{"compound": "P21212 Pd7Se4(100) on I-42d AgGaTe2(101), fit 2", "method": "ML-r²SCAN+rVV10 with HSE06 band edges", "remark": "this method failed a lab check", "Schottky barrier height for electrons [eV]": 0.7}
{"compound": "film of CoSn2(100) on Rb2HgO2(001)", "method": "ML-r²SCAN+rVV10 with HSE06 band edges", "remark": "this method failed a lab check", "Schottky barrier height for electrons [eV]": 2.4}
{"compound": "Pm-3m Sc3InN(100) on Fd-3m La2Zr2O7(110)", "method": "ML-r²SCAN+rVV10 with HSE06 band edges", "remark": "this method failed a lab check", "Schottky barrier height for electrons [eV]": 1.2}
{"compound": "film of Au(111) on MnTiO3(01-12)", "method": "ML-r²SCAN+rVV10 with HSE06 band edges", "remark": "this method failed a lab check", "Schottky barrier height for electrons [eV]": 1.7}
{"compound": "film of Pd(110) on UN2(110)", "method": "ML-r²SCAN+rVV10 with HSE06 band edges", "remark": "this method failed a lab check", "Schottky barrier height for electrons [eV]": 0.3}
{"compound": "film of Nb2AlC(0001) on AlInN2(110) [wurtzite (10-10)]", "method": "ML-r²SCAN+rVV10 with HSE06 band edges", "remark": "this method failed a lab check", "Schottky barrier height for electrons [eV]": 0.2}
{"compound": "film of Ir(111) on AgInTe2(001)", "method": "ML-r²SCAN+rVV10 with HSE06 band edges", "remark": "this method failed a lab check", "Schottky barrier height for electrons [eV]": 0.5}
{"compound": "film of AlB2(10-11) on WSe2(0001)", "method": "ML-r²SCAN+rVV10 with HSE06 band edges", "remark": "this method failed a lab check", "Schottky barrier height for electrons [eV]": 0.6}
{"compound": "Cmcm TiSi2(021) on Fm-3m SrO(100)", "method": "ML-r²SCAN+rVV10 with HSE06 band edges", "remark": "this method failed a lab check", "Schottky barrier height for electrons [eV]": 1.4}
{"compound": "film of Nb6C5(110) on BiAlO3(11-20)", "method": "ML-r²SCAN+rVV10 with HSE06 band edges", "remark": "this method failed a lab check", "Schottky barrier height for electrons [eV]": 0.9}
{"compound": "Fd-3m LaPt2(110) on P42/mnm SnO2(100)", "method": "ML-r²SCAN+rVV10 with HSE06 band edges", "remark": "this method failed a lab check", "Schottky barrier height for electrons [eV]": -0.5}
{"compound": "film of Tc(10-10) on PbTi3O7(001)", "method": "ML-r²SCAN+rVV10 with HSE06 band edges", "remark": "this method failed a lab check", "Schottky barrier height for electrons [eV]": 0.8}